These calculated values have been blurred a little, so none is exact

alpha-aluminum oxide (space group #167), nearest-neighbor Si_{Al}–Zn_{Al} pair; approximate HSE06 (remark: some electrons of Si_Al–Zn_Al(-4) may be the host's own; Si_Al–Zn_Al(-4) may not be converged); transition level above valence band (-2/-4) 8.1 eV
β-silicon nitride, Vac_{Si}; approximate HSE06 (remark: v_Si can rearrange into a lower defect); transition level above valence band (0/-1) 1.58 eV
monoclinic hafnia (space group #14), nearest-neighbor C_{O}–La_{Hf} pair; approximate HSE06; transition level above valence band (0/-1) 2.3 eV
hexagonal La2O3 (space group P-3m1), N on O's site next to Sr on La's site; approximate HSE06 (remark: the host may rearrange around N_O–Sr_La(+4); N_O–Sr_La(+4) may not be converged); transition level above valence band (+4/+3) 1.53 eV
carbon (space group #227), nearest-neighbor Al_{C}–Si_{C} pair; approximate HSE06; transition level above valence band (-1/-3) 5.67 eV
fluorite calcium fluoride, nearest-neighbor Vac_{Ca}–Vac_{Ca} pair; approximate HSE06 (remark: the host may rearrange around v_Ca–v_Ca(0); the host may rearrange around v_Ca–v_Ca(-1)); transition level above valence band (0/-1) 2 eV
alpha-quartz GeO2 (space group P3121), vacancy of O next to a vacancy of O; approximate HSE06 (remark: v_O–v_O(+2) may not be converged); transition level above valence band (+2/0) 2.81 eV
monoclinic ZrO2 (space group P21/c), Mg on Zr's site; approximate HSE06; transition level above valence band (0/-2) 0.89 eV